Surrogate-model predictions

Task: estimate the surrogate HSE06 result for Cd on Hf's site next to interstitial Cr in monoclinic HfO2.
Answer: complex binding energy, Cd_Hf(-2) + Cr_i(+2) → Cd_Hf–Cr_i(0) 1.69 eV